Approximate values from a learned model for known or invented materials:

a CuZn(110)/tin dioxide (101) stack was studied in ML-r2SCAN+rVV10 with HSE06 band edges, where its n-type SBH equals -0.08 eV. Within ML-r2SCAN+rVV10 with HSE06 band edges, a Cu3Au(111)/lanthanum oxyorthosilicate (100) stack is found to have an n-type SBH of 3.01 eV. Within ML-r2SCAN+rVV10 with HSE06 band edges, a sodium(110)/zinc aluminate (001) stack is found to have an n-type SBH of 1.25 eV. a platinum(111)/potassium chloride (001) stack was studied in ML-r2SCAN+rVV10 with HSE06 band edges, where its n-type SBH equals 3.73 eV.